Output of a DFT surrogate for possibly hypothetical materials (not first-principles results)

According to ML-r2SCAN meta-GGA, Ti<sub>2</sub>Zn<sub>2</sub>CuSiPd<sub>2</sub> (space group P1) has a formation energy from the elements of -0.45 eV/atom.
At the ML-HSE06+D3 level, Mg<sub>3</sub>Tl<sub>2</sub>FeCu<sub>2</sub>S<sub>8</sub> (space group I-42m) shows a formation energy from the elements of -0.78 eV/atom.
According to ML-r2SCAN meta-GGA, Y<sub>2</sub>Rh<sub>2</sub>Al<sub>3</sub> (space group C2/m) has a formation energy from the elements of -0.90 eV/atom.
At the ML-r2SCAN meta-GGA level, CoBe<sub>6</sub>B<sub>2</sub> (space group P-62m) shows a formation energy from the elements of -0.04 eV/atom.
According to ML-r2SCAN meta-GGA, ScMgCo<sub>4</sub>B<sub>4</sub> (space group P4/mmm) has a formation energy from the elements of -0.39 eV/atom.
At the ML-r2SCAN+U level, LaCr<sub>2</sub>Fe<sub>3</sub>O<sub>5</sub>F<sub>5</sub> (space group P6<sub>3</sub>/m) shows a formation energy from the elements of -2.64 eV/atom.
At the ML-r2SCAN meta-GGA level, MnAuZn2 (space group Fm-3m) shows a formation energy from the elements of -0.21 eV/atom.
According to ML-r2SCAN+U, HfFe3(PO4)4 (space group Pc) has a formation energy from the elements of -2.46 eV/atom.